Predictions of a model fitted to DFT for possibly hypothetical materials (not calculations):

ML-r2SCAN+rVV10 predicts that non-crystalline Se-Hf-Fe (33 at.% Hf and 32 at.% Fe, balance Se) (remark: a learned potential made the glass) has an E of 78 GPa.